# Learned estimates of DFT results (not simulated directly)

1. ML zirconium diselenide in contact with zinc (10-10): ML-r2SCAN+rVV10 with HSE06 band edges (remark: this method failed a lab check) Schottky barrier Φ_n 0.26 eV
2. orthorhombic Sc6Ag3Pd2Rh5 (Immm, No. 71): ML-r2SCAN+rVV10 estimated energy band gap 0.00 eV
3. KTa0.25Nb0.75O3/lead titanate, (001) orientation, at the in-plane lattice constant of BaSnO3: an ML model of a dielectric-dependent hybrid + SOC (remark: this method failed a lab check) conduction-band edge of PbTiO3 above that of KTa0.25Nb0.75O3 0.28 eV
4. monoclinic GaCuCdSiS4 (Pc, No. 7): ML-HSE06+D3 estimated energy band gap 2.72 eV
5. trigonal lanthanum oxide (01-11)/rhombohedral KErS2 (0001) junction: ML-r2SCAN+rVV10 (remark: this method failed a lab check) ideal work of separation (W_sep) 0.35 J m-2
6. hexagonal Dy3Al (P63/mmc, No. 194): ML-r2SCAN average linear thermal expansivity at T = 300 K 11.1 ppm/°C
7. rhombohedral LaMn4Se8 (R-3m, No. 166): ML-r2SCAN plasma energy ħω_p (r2SCAN) 1.82 eV
8. orthorhombic Ni2IrS4 (001) (Imma, No. 74): ML-r2SCAN electron work function 5.60 eV
9. Sn4TeSe3 (Pm): ML-r2SCAN+rVV10 direction-averaged phonon thermal conductivity of the isotopically pure crystal at 300 K from the Boltzmann transport equation with r2SCAN 1.29 W/(m·K)
10. monoclinic RaEuBr4 (C2/c, No. 15): ML-r2SCAN estimated energy band gap 1.05 eV
11. triclinic Y4Al5AgSe8S6 (P-1, No. 2), carriers: holes: ML-HSE06 with spin-orbit coupling where it matters, averaged at 300 K, over all directions HSE06 mean hole effective mass m_h* 1.77 m_e
12. IrMo–a-SiO2 interface: ML-r2SCAN (remark: a learned potential made the glass; this method failed a lab check) metal gate effective work function 4.33 eV
13. hexagonal Ti (P63/mmc, No. 194), antimony dissolved at low concentration: ML-r2SCAN ΔH_sol (elemental solute reference) -1.33 eV
14. monoclinic Ti4Cd2O (100) (C2/m, No. 12): ML-PBEsol electron work function 4.19 eV
15. triclinic NbIrP (111) (P-1, No. 2): ML-r2SCAN surface energy 1.94 J m-2
16. orthorhombic CuCrZrSe4 (Imma, No. 74), magnesium on the copper site (MgCu): ML-HSE06 (remark: further charges may be stable) (1-/0) level relative to the valence band maximum 0.99 eV
17. Cs2CoF6 (Fm-3m): ML-r2SCAN+U and HSE06 ε(0) 4.68
18. BaHf0.25Sn0.75O3/lead hafnate, (001) orientation, at the in-plane lattice constant of LaScO3: an ML model of a dielectric-dependent hybrid + SOC (remark: this method failed a lab check) valence-band edge of BaHf0.25Sn0.75O3 above that of PbHfO3 -1.34 eV
19. titanium aluminum carbide 312/CdZnTe2 (110) metal-semiconductor junction: ML-r2SCAN with HSE06 band edges (remark: this method failed a lab check) Schottky barrier Φ_n 0.40 eV
20. Th2N2S (P-3m1), interstitial N: ML-r2SCAN with HSE06 band edges (remark: further charges may be stable) (0/1+) level relative to the valence band maximum 0.71 eV
21. SrPd2Au4 (I4/mmm), neutral Pd vacancy, Pd-rich: ML-r2SCAN defect formation enthalpy ΔH_f 0.67 eV
22. platinum silicide/cadmium sulfide (000-1) metal-semiconductor junction: ML-r2SCAN interface energy 0.86 J m-2
23. cubic SrEuMgWO6 (F-43m, No. 216): ML-r2SCAN (remark: without LO-TO splitting) highest Γ-point phonon frequency 836 cm⁻¹
24. cubic ZrTiPt4 (F-43m, No. 216): ML-r2SCAN shear modulus 92 GPa